Within ML-HSE06 + spin-orbit coupling, the GaAs–In<sub>0.25</sub>Al<sub>0.75</sub>As<sub>0.5</sub>P<sub>0.5</sub> heterointerface, strained to GaP<sub>0.9375</sub>Sb<sub>0.0625</sub> (001) (remark: this method failed a lab check) is found to have a valence band offset (GaAs relative to In<sub>0.25</sub>Al<sub>0.75</sub>As<sub>0.5</sub>P<sub>0.5</sub>) of 0.65 eV.

The (10-12) face of AcSiO<sub>3</sub>F [P-62c] (from the bulk band edges) was studied in ML-DFT-r2SCAN, where its ionization potential (IP) equals 6.99 eV.

bilayer ZnAl2S4 was studied in ML-r2SCAN+rVV10 (remark: this method failed a lab check), where its separation work equals 0.449 J m⁻².

V<sub>3</sub>Zn<sub>9</sub>Co<sub>4</sub>Cu<sub>2</sub> [F-43m] was studied in ML-DFT-r2SCAN, where its plasma energy equals 1.91 eV.

Within ML-DFT-r2SCAN, the (10-2) face of lithium tantalate [P2<sub>1</sub>/c] is found to have an ionization potential (IP) of 7.47 eV.

Within ML-r2SCAN+rVV10, a-Hf<sub>0.43</sub>La<sub>0.31</sub>Te<sub>0.26</sub>O<sub>1.845</sub> (remark: a learned potential made the glass) is found to have a ΔE<sub>f</sub> of -3.03 eV atom⁻¹.

Within ML-DFT-r2SCAN, K<sub>2</sub>TlBSe<sub>3</sub> [P2<sub>1</sub>/m] is found to have an electronic dielectric permittivity ε<sub>el</sub> (r2SCAN meta-GGA) of 4.62.

Sn<sub>2</sub>TeSe [Pm] was studied in ML-HSEsol, where its E<sub>form</sub> equals -0.35 eV atom⁻¹.

Within ML-r2SCAN+rVV10, the interface between Ni(111) and Sc<sub>2</sub>Si<sub>2</sub>O<sub>7</sub>(110) (remark: this method failed a lab check) is found to have a work of interfacial separation per unit area of 1.06 J m⁻².

Within ML-DFT-r2SCAN, HfMnZn<sub>2</sub> [P-3m1] is found to have a plasma energy of 3.32 eV.

PdZn deposited on AlSb(001) was studied in ML-DFT-r2SCAN, where its γ<sub>int</sub> equals 0.43 J m⁻².

K3Sr3AlP4 [P63mc] was studied in ML-r2SCAN+rVV10, where its conduction-band effective mass equals 0.36 m_0.

Within ML-DFT-r2SCAN, Au and Ba on each other's sites in Cs2BaAu4 [Immm] (charge: 0) is found to have an antisite pair formation energy (nearby sites) of 3.04 eV.

Within ML-DFT-r2SCAN, Cd3O2S [Cc] is found to have a hole eff. mass of 1.25 m_0.

Within ML-DFT-r2SCAN, CaMg<sub>3</sub>In<sub>4</sub>Sn<sub>4</sub>H<sub>4</sub> [Pmmm] is found to have a plasma energy of 4.85 eV.

Within ML-DFT-HSE06, the (331) face of CdZnCo<sub>2</sub>F<sub>8</sub> [Cmmm] (from the bulk band edges) is found to have an ionization potential (IP) of 7.86 eV.